Calculated results with some random noise added

When C on the Al sublattice and the F_O substitutional defect on neighbouring sites in α-Al2O3 (R-3c) is calculated with approximate HSE06 (remark: C_Al–F_O can rearrange into a lower defect), the binding energy of the +2 complex is 0.63 eV. We ran approximate HSE06 on a complex of Zn occupying one In site and H at an interstitial site at nearest-neighbour separation in bixbyite In2O3 and found that its complex binding energy, Zn_In(0) + H_i(+1) → Zn_In–H_i(+1) is 0.6 eV. When the complex formed by Si on the C site and vanadium replacing Si in 4H-SiC is calculated with approximate HSE06, the Eb (> 0 is attractive) for Fermi level at the conduction band minimum is 0.55 eV. We ran approximate HSE06 on interstitial H paired with Hf at a site normally held by Ge at nearest-neighbour distance in quartz-type GeO2 (remark: the host may rearrange around Hf_Ge–H_i(-1); the host may rearrange around H_i(-1)) and found that its binding energy (positive if they attract) (Fermi level at the conduction band's bottom) is 0.48 eV.